Machine-learning estimates:

We ran ML-r2SCAN on the ZrO$_2$/AgSi interface (remark: a learned potential made the glass) and found that its unrelaxed work of separation is 1.25 J/m².

When monoclinic K$_3$Nb$_2$S$_{11}$ (C2/c) is calculated with ML-r2SCAN+rVV10, the formation energy per atom is -0.99 eV/atom.

We ran ML-r2SCAN+rVV10 with HSE06 band edges on cubic KBr(110) on hexagonal MoSe$_2$(0001) and found that its valence-band edge of KBr above that of MoSe$_2$ is -1.41 eV.

We ran ML-r2SCAN on monoclinic Sr$_3$Pt$_3$Ga (C2/m) and found that its plasma frequency is 2.76 eV.